rhombohedral I<sub>12</sub>Li<sub>4</sub>PoS (R-3) was studied in ML-r²SCAN+rVV10 shifted to the HSE06 gap, where its refractive index at 589 nm (across c) equals 3.54. CsPaF6 (R-3) was studied in ML-r²SCAN shifted to the HSE06 gap, where its refractive index at 589 nm (across c) equals 1.50. hexagonal AlMgS<sub>7</sub>Sm<sub>3</sub> (P6<sub>3</sub>) was studied in ML-r²SCAN shifted to the HSE06 gap, where its refractive index at 589 nm (across c) equals 2.56. trigonal Ge<sub>2</sub>La<sub>6</sub>Se<sub>14</sub>V (P3) was studied in ML-r²SCAN shifted to the HSE06 gap, where its refractive index at 589 nm (across c) equals 2.94.